Q: What does ML-r2SCAN meta-GGA give for the (10-1) surface of YGaMoO6 in P21?
A: The specific surface energy is 0.94 J/m2.

Q: What does ML-r2SCAN meta-GGA give for the (0001) face of Co$_{5}$Ge$_{3}$ in R-3m?
A: The specific surface energy is 1.20 J/m2.

Task: estimate the ML-r²SCAN+rVV10 result for the (001) surface of RaBrF in Pnma.
Answer: specific surface energy 0.40 J/m2

Q: What does ML-r2SCAN meta-GGA give for the (11-20) face of Sc$_{4}$V$_{4}$Si$_{3}$N$_{4}$ in R3m?
A: The specific surface energy is 1.92 J/m2.

Task: estimate the ML-r2SCAN meta-GGA result for the (1 1 0) face of HfO$_{3}$ in Im-3.
Answer: specific surface energy 0.76 J/m2

Q: What does ML-r2SCAN meta-GGA give for the (110) surface of La5ZnSn2 in I4/mcm?
A: The specific surface energy is 0.86 J/m2.

Q: What does ML-r2SCAN meta-GGA give for the (01-12) face of Sr$_{3}$MoAu$_{8}$ in R3m?
A: The specific surface energy is 0.83 J/m2.

Task: estimate the ML-r²SCAN+rVV10 result for the (11-20) face of HgReCl$_{6}$ in P3$_{1}$12.
Answer: specific surface energy 0.20 J/m2

Q: What does ML-r2SCAN meta-GGA give for the (3-2-12) face of Nb$_{19}$Ge$_{5}$ in P-3?
A: The specific surface energy is 2.24 J/m2.

Q: What does ML-r2SCAN meta-GGA give for the (1 0 0) face of BeWRe in P4mm?
A: The specific surface energy is 3.31 J/m2.

Q: What does ML-r2SCAN meta-GGA give for the (20-25) face of scandium diboride (ScB$_{2}$) in P6$_{3}$/mmc?
A: The specific surface energy is 2.61 J/m2.

Q: What does ML-r2SCAN meta-GGA give for the (0 0 1) face of AcCoSi$_{3}$ in I4mm?
A: The specific surface energy is 1.30 J/m2.

Task: estimate the ML-r2SCAN meta-GGA result for the (0 3 1) face of BaAg$_{2}$TiTe$_{4}$ in I222.
Answer: specific surface energy 0.24 J/m2

Q: What does ML-r2SCAN meta-GGA give for the (1 1 -3) face of C$_{4}$H$_{4}$N$_{6}$O$_{2}$ in P2$_{1}$/c?
A: The specific surface energy is 0.18 J/m2.

Task: estimate the ML-r²SCAN+rVV10 result for the (10-11) face of BiPd$_{2}$Te$_{3}$ in P-3m1.
Answer: specific surface energy 0.58 J/m2

Q: What does ML-r²SCAN+D4 give for the (4 0 1) face of RbSr$_{2}$AsI$_{2}$ in C2/m?
A: The specific surface energy is 0.30 J/m2.